The numbers that follow are not calculations or measurements: all are machine-learned estimates of what the specified method would give. Some random noise has been added.

The predicted relaxed interfacial work of separation for HfO2(001) (tetragonal zirconia structure) covered first with S at an areal density of 11.0 nm^-2 and then with Rh(001) (remark: this method failed a lab check: a work of adhesion's change between two substrates), using ML-estimated r2SCAN+rVV10, is 0.3 J/m².
Applied to the Cl interstitial attached to the vacancy-centred N2V cluster in germanium (remark: all defects neutral), ML-estimated HSE06 gives the incremental interstitial binding energy as about 3.5 eV.
What does ML-estimated HSE06 give for the neutral-pair binding energy of Pt on the Si sublattice with a single Pd interstitial as its nearest neighbour in SiGe (F-43m)? 1.6 eV.
The ML-estimated HSE06 functional places the neutral complex binding energy for the first-neighbour pair formed by an interstitial Cl atom and the Sb-on-C substitution in C (Fd-3m) at 4.14 eV.
